- melt-quenched amorphous Ge27Se50Si23: ML-r2SCAN+rVV10 (remark: a learned potential made the glass) per-atom formation energy -0.2 eV/atom
- amorphous Hf66Si26Na8 oxide: ML-r2SCAN+rVV10 (remark: a learned potential made the glass) per-atom formation energy -3.4 eV/atom